PbZrₓTi₁₋ₓO₃ (x = 0.25)/LaGaₓIn₁₋ₓO₃ (x = 0.5) heterojunction, (001) orientation, at the in-plane lattice constant of SrZr₀.₅Hf₀.₅O₃ by an ML model of a dielectric-dependent hybrid+SOC (remark: this method failed a lab check) -> CBO (LaGa₀.₅In₀.₅O₃ relative to PbZr₀.₂₅Ti₀.₇₅O₃) 1.65 eV